{"compound": "CrBa₂Se₄", "space_group": "Pnma", "system": "(110) surface plane", "method": "ML-r2SCAN+rVV10", "ionization potential [eV]": 4.31}
{"compound": "In₂MgSiN₄", "space_group": "Pc", "system": "(010) surface plane", "method": "ML-DFT-r2SCAN", "ionization potential [eV]": 4.80}
{"compound": "Fe₄Cu₃P₆O₂₄", "space_group": "P-1", "system": "(001) surface plane", "method": "ML-r2SCAN+U", "ionization potential [eV]": 7.34}
{"compound": "BiTeF", "space_group": "P4/nmm", "system": "(101) surface plane", "method": "ML-DFT-r2SCAN", "ionization potential [eV]": 5.45}
{"compound": "W₂La₅SrO₁₂Cl₅", "space_group": "P-1", "system": "(201) surface plane", "method": "ML-r2SCAN+rVV10", "ionization potential [eV]": 6.61}
{"compound": "CuSr₂LiP₂", "space_group": "P-6m2", "system": "(20-21) surface plane", "method": "ML-DFT-r2SCAN", "ionization potential [eV]": 3.09}
{"compound": "AlLaS₃", "space_group": "P2₁/c", "system": "(111) surface plane", "method": "ML-DFT-r2SCAN", "ionization potential [eV]": 6.01}
{"compound": "SbAs3Te6", "space_group": "P21/m", "system": "(001) surface", "method": "ML-r2SCAN+rVV10", "ionization potential [eV]": 4.84}
{"compound": "Zn₃Ge₅Os₄O₆N₁₀", "space_group": "Cm", "system": "(010) surface plane", "method": "ML-DFT-r2SCAN", "ionization potential [eV]": 5.30}
{"compound": "Mo₂Sr₂BaO₉", "space_group": "Cc", "system": "(10-1) surface plane", "method": "ML-r2SCAN+rVV10", "ionization potential [eV]": 6.54}
{"compound": "AlAgO₂", "space_group": "R-3m", "system": "(01-12) surface plane", "method": "ML-DFT-r2SCAN", "ionization potential [eV]": 5.29}
{"compound": "CaHfN2", "space_group": "R-3m", "system": "(01-15) surface", "method": "ML-r2SCAN+rVV10", "ionization potential [eV]": 3.43}
{"compound": "Y₂Te₃", "space_group": "P-3m1", "system": "(0001) surface plane", "method": "ML-r2SCAN+D4", "ionization potential [eV]": 6.20}
{"compound": "α-AlLi₅O₄", "system": "(121) surface plane", "method": "ML-DFT-r2SCAN", "ionization potential [eV]": 4.61}
{"compound": "Tb2P3N7", "space_group": "P-421m", "system": "(100) surface", "method": "ML-DFT-r2SCAN", "remark": "4f levels left out", "ionization potential [eV]": 5.21}
{"compound": "RuTiLa₂O₆", "space_group": "P2₁/c", "system": "(11-2) surface plane", "method": "ML-DFT-r2SCAN", "ionization potential [eV]": 4.12}
{"compound": "CaLiSiO₄", "space_group": "Pnma", "system": "(010) surface plane", "method": "ML-DFT-r2SCAN", "ionization potential [eV]": 5.73}
{"compound": "WSc₈N₁₀", "space_group": "C2/m", "system": "(100) surface plane", "method": "ML-DFT-r2SCAN", "ionization potential [eV]": 4.00}
{"compound": "BaK₅H₇", "space_group": "Cmcm", "system": "(150) surface plane", "method": "ML-DFT-PBEsol", "ionization potential [eV]": 3.53}
{"compound": "Be₃CdTe₄", "space_group": "I-42m", "system": "(001) surface plane", "method": "ML-DFT-r2SCAN", "ionization potential [eV]": 5.39}
{"compound": "RbBr", "space_group": "Pm-3m", "system": "(110) surface plane", "method": "ML-DFT-r2SCAN", "ionization potential [eV]": 5.66}
{"compound": "BaB₂Se₄", "space_group": "P2₁/c", "system": "(131) surface plane", "method": "ML-DFT-r2SCAN", "ionization potential [eV]": 5.11}
{"compound": "Y3Ga4Bi3S15", "space_group": "P21/m", "system": "(10-1) surface", "method": "ML-r2SCAN+rVV10", "ionization potential [eV]": 5.76}
{"compound": "Li4BaTe3", "space_group": "R-3m", "system": "(01-12) surface", "method": "ML-r2SCAN+rVV10", "ionization potential [eV]": 4.51}
{"compound": "Bi₂NaKTe₄", "space_group": "R-3m", "system": "(01-18) surface plane", "method": "ML-r2SCAN+rVV10", "ionization potential [eV]": 4.91}
{"compound": "CuRaO₂", "space_group": "P4/mmm", "system": "(112) surface plane", "method": "ML-DFT-r2SCAN", "ionization potential [eV]": 3.70}
{"compound": "CaSr₂Rb₆F₁₂", "space_group": "I4/mmm", "system": "(001) surface plane", "method": "ML-r2SCAN+rVV10", "ionization potential [eV]": 6.32}
{"compound": "LaHfO₆As", "space_group": "P-1", "system": "(10-1) surface plane", "method": "ML-r2SCAN+rVV10", "ionization potential [eV]": 7.08}
{"compound": "InAl4Sb5", "space_group": "Cmc21", "system": "(100) surface", "method": "ML-DFT-r2SCAN", "ionization potential [eV]": 5.09}
{"compound": "BiMgNa", "space_group": "P6₃/mmc", "system": "(10-12) surface plane", "method": "ML-DFT-r2SCAN", "ionization potential [eV]": 3.88}
{"compound": "SnOHBr", "space_group": "P2₁/c", "system": "(10-1) surface plane", "method": "ML-r2SCAN+rVV10", "ionization potential [eV]": 5.88}
{"compound": "Pd12O6BrCl11", "space_group": "P21", "system": "(011) surface", "method": "ML-DFT-r2SCAN", "ionization potential [eV]": 6.26}